Machine-learning estimates, not calculations

surrogate HSE06 run on β-Si3N4, nearest-neighbor pair of Hf at a Si site and Ag replacing a Si atom finished: binding energy, neutral complex from neutral partners = 0.36 eV
ML-HSE06 run on bulk 2H-WS2, substitutional O on the S site directly beside a single I atom replacing S finished: binding energy (positive if they attract) (I_S(+1) + O_S(0) → I_S–O_S(+1)) = 0.15 eV
surrogate HSE06 run on crystalline InGaZnO4, with Ga and Zn ordered in rows, Hf on Zn's site next to interstitial Li finished: binding energy (positive if they attract) (Fermi level at mid-gap) = -0.58 eV
surrogate HSE06 run on Si2N2O (Cmc21), tantalum substituting for silicon paired with a missing oxygen atom finished: pair binding energy (Ta_Si(-1) + v_O(0) → Ta_Si–v_O(-1)) = 2.24 eV